Surrogate-model predictions

Ni (111)/B-terminated rhenium diboride-type ReB₂ (0001) interface
functional: ML-r2SCAN+rVV10
remark: this method has passed no lab check, and failed one on pairs that react
W_sep: 4.19 J/m^2

Pd₇Se₂ (100) on a Co₂MnSi (110) substrate
functional: ML-r2SCAN+rVV10
W_sep: 3.08 J/m^2

Ti₅Te₄ (100) on a CoGe (100) substrate
functional: ML-r2SCAN+rVV10
W_sep: 1.23 J/m^2

Pnma TiSi(001) on P6/mmm ScB2(0001)
functional: ML-r2SCAN+rVV10
W_sep: 3.85 J/m^2